Properties predicted by machine learning for known or invented materials:

compound  space group  case  theory  activation energy for migration [eV]
Be1 Mg1 S2  Pmc2<sub>1</sub>  beryllium vacancy diffusion, ion charge: 2, path: the easiest  ML-HSE06 on a learned potential's paths  1.07